Surrogate-model predictions

* P63/mmc Ta2AlC(0001) on P63/mmc SrIn2P2(0001): surrogate r²SCAN+rVV10 (remark: this method failed a lab check: work of separation) interface separation energy 2.71 J m-2
* zinc-blende ZnTe(110) covered by cubic Nb3Ge(110): surrogate r²SCAN+rVV10 (remark: this method failed a lab check: work of separation) interface separation energy 2.23 J m-2